Output of a DFT surrogate for known or invented materials (not first-principles results):

We ran ML-r²SCAN on SrAg2OsH8 in P42/mmc and found that its effective mass of holes is 0.89 m_0.

When Rb2NaNp3O12 in R-3m is calculated with ML-r²SCAN, the effective mass of holes is 5.0 m_0.